Crystal  Functional  Remark  Formation energy [eV/atom]
a-As44Se42Ti14  ML-r2SCAN+rVV10  a learned potential made the glass  -0.30
a-HfO2–Nb2O5–Ta2O5 (71 mol% HfO2, 14.8 mol% Nb2O5, 14.2 mol% Ta2O5)  ML-r2SCAN+rVV10  a learned potential made the glass  -3.36
Ni50P20Zr30 amorphous alloy  ML-DFT (r2SCAN)  a learned potential made the glass  -0.70
a-Se50Sb33Te17  ML-r2SCAN+rVV10  a learned potential made the glass  -0.11